Compound	Theory	Result
BiTi8O7 (010)/bcc W (110) interface	ML-r2SCAN+rVV10	ΔΦ (BiTi8O7 relative to W) -1.76 eV
P-3m1 Ta2C(01-11) on P4/mmm TaRu(111)	ML-r2SCAN+rVV10	ΔΦ (Ta2C relative to TaRu) -0.01 eV
ZrSi2 (010)/SmRh (110) interface	ML-r2SCAN+rVV10	ΔΦ (ZrSi2 relative to SmRh) 1.85 eV
Fm-3m LuS(100) on Fm-3m TiC(100), fit 2	ML-r2SCAN+rVV10	ΔΦ (LuS relative to TiC) -2.22 eV
LaPb3 (110)/BaAg2 (011) interface	ML-r2SCAN+rVV10	ΔΦ (LaPb3 relative to BaAg2) 1.39 eV
Ni3Se2 (11-20)/Ag2F (10-10) interface	ML-r2SCAN+rVV10	ΔΦ (Ni3Se2 relative to Ag2F) -0.37 eV
P4/mbm Hf3Ge2(110) on P63/mcm Zr5Si3(0001)	ML-r2SCAN+rVV10	ΔΦ (Hf3Ge2 relative to Zr5Si3) 0.96 eV
Fd-3m LaRh2(110) on Fd-3m YPt2(100)	ML-r2SCAN+rVV10	ΔΦ (LaRh2 relative to YPt2) -0.53 eV
W5Si3 (101)/Cu (111) interface, lattice match 3	ML-r2SCAN+rVV10	ΔΦ (W5Si3 relative to Cu) -0.30 eV
Al (111)/TiN (100) interface	ML-r2SCAN+rVV10	ΔΦ (Al relative to TiN) 1.35 eV
Mo2N (100)/V2C (110) interface	ML-r2SCAN+rVV10	ΔΦ (Mo2N relative to V2C) 0.27 eV
Fm-3m Au(111) on P63/mmc Ru(0001)	ML-r2SCAN+rVV10	ΔΦ (Au relative to Ru) 0.12 eV
Al (100)/HfGe2 (010) interface, lattice match 3	ML-r2SCAN+rVV10	ΔΦ (Al relative to HfGe2) 0.33 eV
hexagonal Co (0001)/CuAu3 (100) interface	ML-r2SCAN+rVV10	ΔΦ (Co relative to CuAu3) 0.02 eV
P63/mmc PtSn(10-11) on Immm V3B4(110), fit 4	ML-r2SCAN+rVV10	ΔΦ (PtSn relative to V3B4) -0.05 eV
Ti3Al (10-10)/CoSn2 (100) interface	ML-r2SCAN+rVV10	ΔΦ (Ti3Al relative to CoSn2) -0.67 eV